La4Si3B2O15 [I4/mmm]; ML-r²SCAN; bulk modulus 146 GPa
SrNb7MoN14 [Imm2]; ML-r²SCAN; bulk modulus 197 GPa
monoclinic Si$_{3}$ReAu$_{2}$ [P2/m]; ML-r²SCAN; bulk modulus 154 GPa
Ca2Al2Zn3In2Au3 [P4/n]; ML-r²SCAN; bulk modulus 74 GPa
monoclinic Ti$_{2}$WS$_{7}$ [C2/m]; ML-r2SCAN+U; bulk modulus 34.0 GPa
monoclinic PaGeO$_{4}$F [C2/m]; ML-r²SCAN; bulk modulus 127 GPa
Y4Mo7N12 [P1]; ML-r²SCAN; bulk modulus 231 GPa
KNa2PO4 [Cm]; ML-r²SCAN; bulk modulus 48.8 GPa